Estimated by a model fitted to DFT

Compound; Functional; Remark; Result
P4/mmm TaRu(101) on Pm-3m VRh3(100); ML-predicted r2SCAN+rVV10; -; interface separation energy 5.16 J/m2
Pnma ZrPtGe(001) on Cmcm CaAg(010); ML-predicted r2SCAN+rVV10; -; interface separation energy 2.07 J/m2
P4/mmm TiAl(101) on I4_1/amd Sn(110); ML-predicted r2SCAN+rVV10; -; interface separation energy 2.02 J/m2
Fm-3m ZrB12(111) on P-31c Ti6O(0001); ML-predicted r2SCAN+rVV10; -; interface separation energy 8.55 J/m2
Fd-3m HfMo2(110) on I41/amd YSi2(001); ML-predicted r2SCAN+rVV10; -; interface separation energy 4.14 J/m2
P4/mmm NbIr(101) on P4_2/mnm SnO2(101); ML-predicted r2SCAN+rVV10; this method failed a lab check: work of separation; interface separation energy 3.41 J/m2
Sr(111) on NbB(010) (CrB structure); ML-predicted r2SCAN+rVV10; this method has passed no lab check, and failed one on pairs that react; work of interfacial separation per unit area 1.66 J/m2
Pm-3m HoTl(111) on C2/m Nb2Se(100); ML-predicted r2SCAN+rVV10; -; interface separation energy 1.94 J/m2